Properties predicted by machine learning for real and hypothetical materials.

Ca₂Pr₂Sn₂O (I4/mmm, no. 139); ML-r2SCAN; cohesive energy with spin-orbit coupling 4.6 eV/atom